Neural-network predictions.

ML-r²SCAN+rVV10 gives Mn₂AgGe₂PdRu [P4/m, tetragonal] an E_form of -0.24 eV atom⁻¹.

ML-DFT (r2SCAN) gives a-HfO₂ with a La₃Y overlayer (remark: a learned potential made the glass; this method failed a lab check) an eWF of 3.29 eV.

ML-hybrid DFT (HSE06) predicts that CsCr3S5 [C2/m] has a high-frequency dielectric constant ε_∞ of 7.26.

ML-r²SCAN+rVV10 gives AlAs (110) grown on CaF₂ (110) (remark: this method failed a lab check) an ideal work of separation (W_sep) of 1.10 J m⁻².

ML-r²SCAN with hybrid band edges predicts that an a-Hf₀.₆Er₀.₄O₁.₃₁N₀.₃₃/InAs stack (remark: a learned potential made the glass; this method failed a lab check; 4f levels left out) has a band offset CBM(Hf₀.₆Er₀.₄O₁.₃₁N₀.₃₃) − CBM(InAs) of 2.97 eV.

ML-r²SCAN+rVV10 with HSE06 band edges gives Fm-3m LiCl(100) on R-3m Sb2Te3(0001) a band offset VBM(LiCl) − VBM(Sb₂Te₃) of -3.13 eV.

ML-DFT (r2SCAN) gives Ca₂Au₄SnSb₃ [P4̄m2, tetragonal] an estimated E_gap of 0.00 eV.

ML-DFT (r2SCAN) predicts that MgHo8Cu8In7 [Pmm2] (remark: 4f levels left out) has an estimated E_gap of 0.00 eV.

ML-DFT (r2SCAN) predicts that Hf₂Ta₅Au₁₃ [P4/mmm, tetragonal] has an E_form of -0.23 eV atom⁻¹.

ML-RPBE gives the (022̄1) surface of Zr₂TaAl₃ [R3̄m, rhombohedral] an energy of hydrogen adsorption with the revised Perdew–Burke–Ernzerhof (RPBE) functional of -0.81 eV.

ML-r²SCAN+rVV10 gives Pb₀.₅₅W₀.₄₅Ox glass (remark: a learned potential made the glass) a Young's modulus of 32.8 GPa.

ML-r²SCAN+rVV10 gives Ba₃Zn₃(TeO₆)(PO₄)₂ [P3₂21, trigonal] an estimated E_gap of 3.76 eV.

ML-DFT (r2SCAN) gives GdRu₄Sn₄Sb₂ [I4̄2m, tetragonal] an estimated E_gap of 0.04 eV.

ML-DFT (r2SCAN) gives the (101̄1) surface of ZrCu₂ [P6₃/mmc, hexagonal] a surface energy σ of 1.85 J m⁻².

ML-r²SCAN+rVV10 gives a neutral Ge-site vacancy (V_Ge) in GeBi₄Te₇ [P3̄m1, trigonal] (Ge-rich growth conditions) an energy of formation of 0.54 eV.

ML-hybrid DFT (HSE06) gives Ge–Si–Se glass (37 at.% Ge, 18 at.% Si and 45 at.% Se) (remark: a learned potential made the glass) an estimated band gap E_g excluding band-tail states of 1.84 eV.

ML-DFT (r2SCAN) gives the (100) surface of Mn₂Rh₄B₃ [Pmma, orthorhombic] a surface energy σ of 2.20 J m⁻².

ML-DFT (r2SCAN) predicts that Ni₂Th₇O₁₂ [P3̄m1, trigonal] has an estimated E_gap of 0.00 eV.

ML-DFT (r2SCAN) gives VGe₂ deposited on In₂AsP (110) an interfacial energy per unit area (γ_int) of 1.07 J m⁻².

an ML model of the study of a defect (r²SCAN+rVV10, against HSE06's band edges) gives an interstitial H atom (Hᵢ) in Zr₂O₂SeS [P4/nmm, tetragonal] (remark: further charges may be stable) a ΔH_f of the defect at E_F = E_VBM + E_g/2 in its most favorable growth limit of 1.98 eV.

ML-DFT (r2SCAN) predicts that Nd₂WO₆ [P2/c, monoclinic] has a high-frequency dielectric constant ε_∞ of 4.55.

ML-r²SCAN+rVV10 predicts that Zr₅Si₃ (0001) grown on hexagonal BN (0001) (remark: this method failed a lab check) has an ideal work of separation (W_sep) of 0.62 J m⁻².

ML-r²SCAN with HSE06's shift predicts that amorphous Ta54Co46 oxynitride with 10% N (remark: a learned potential made the glass; this method failed a lab check) has an estimated band gap energy by the Tauc method of 3.96 eV.

ML-DFT (r2SCAN) gives a-ZrO₂ with a crystalline MgTiN₂ overlayer (remark: a learned potential made the glass) a W_sep (unrelaxed) of 2.23 J m⁻².

ML-hybrid DFT (HSE06) gives an interstitial Li atom (Liᵢ) in MgF₂ [Imma, orthorhombic] (remark: further charges may be stable) a (0/+1) donor level above the valence band of 8.26 eV.

ML-DFT (r2SCAN) predicts that a dilute Cr solute in Ru [Fm3̄m, cubic] has a dissolution energy from the elemental solute of -0.02 eV.

ML-DFT (r2SCAN) gives Tb3ONS2 [C2/m] a CBM effective mass of 1.06 m₀.

ML-r²SCAN+D3 predicts that Si–As–S glass (10 at.% Si, 21 at.% As and 69 at.% S) (remark: a learned potential made the glass) has an estimated band gap E_g excluding band-tail states of 2.38 eV.

ML-r²SCAN+U and HSE06 predicts that MgBeCo₄As₂P₂O₁₆ [Cm, monoclinic] has a total (electronic + ionic) dielectric constant of 8.0.

ML-r²SCAN+rVV10 predicts that Pb₅TeS₄ [R3̄m, rhombohedral] has a hole mass of 0.177 m₀.

ML-DFT (r2SCAN) gives the (100) surface of LiIn₂O₄ [Fd3̄m, cubic] a surface energy σ of 0.74 J m⁻².

ML-r²SCAN+rVV10 with HSE06 band edges gives WC (101̄0)/BaAl₂O₄ (0001) (remark: this method failed a lab check) a φ_Bn of 2.56 eV.